Neural-network predictions for materials that may not exist.

We ran ML-r2SCAN+rVV10 with HSE06 band edges on R-3m SrCN2(01-12) on P-4m2 AlInAs2(112) [zincblende (110)] and found that its valence band offset ΔEv (positive if lower in the substrate) is -2.17 eV.
When a NaBr (100)/Sc₂Te₃ (001) junction is calculated with ML-r2SCAN+rVV10 with HSE06 band edges, the valence band offset ΔEv (positive if lower in the substrate) is -3.30 eV.
We ran ML-r2SCAN+rVV10 with HSE06 band edges on a Ca₂Ga₂O₅ (110)/Si (110) junction, fit 2 and found that its valence band offset ΔEv (positive if lower in the substrate) is -2.23 eV.
When a MgO (100)/RbYS₂ (101̄4) junction is calculated with ML-r2SCAN+rVV10 with HSE06 band edges, the valence band offset ΔEv (positive if lower in the substrate) is -1.21 eV.
When a RuSi (100)/ferroelectric orthorhombic ZrO₂ (110) junction is calculated with ML-r2SCAN+rVV10 with HSE06 band edges, the valence band offset ΔEv (positive if lower in the substrate) is 3.35 eV.
We ran ML-r2SCAN+rVV10 with HSE06 band edges on a RbPrSe₂ (101̄4)/Cu₂ZnSnS₄ (100) junction (remark: 4f levels left out) and found that its valence band offset ΔEv (positive if lower in the substrate) is 0.23 eV.
We ran ML-r2SCAN+rVV10 with HSE06 band edges on a Ba₂CaWO₆ (112)/FeP₂ (010) junction and found that its valence band offset ΔEv (positive if lower in the substrate) is -2.41 eV.
We ran ML-r2SCAN+rVV10 with HSE06 band edges on an AlInP₂ (100) [zincblende (110)]/rhombohedral Ga₂O₃ (101̄1) junction and found that its valence band offset ΔEv (positive if lower in the substrate) is 3.15 eV.
We ran ML-r2SCAN+rVV10 with HSE06 band edges on a MgAs₄ (100)/trigonal SiO₂ (101̄0) junction, fit 2 and found that its valence band offset ΔEv (positive if lower in the substrate) is 4.19 eV.
When a Si (111)/Si (111) junction, fit 2 is calculated with ML-r2SCAN+rVV10 with HSE06 band edges, the valence band offset ΔEv (positive if lower in the substrate) is 0.04 eV.
We ran ML-r2SCAN+rVV10 with HSE06 band edges on a MgSiN₂ (120)/hexagonal ZnS (0001)A [4H polytype] junction and found that its valence band offset ΔEv (positive if lower in the substrate) is -0.62 eV.
We ran ML-r2SCAN+rVV10 with HSE06 band edges on a PbZrO₃ (100)/Cs₂HgO₂ (001) junction and found that its valence band offset ΔEv (positive if lower in the substrate) is -0.14 eV.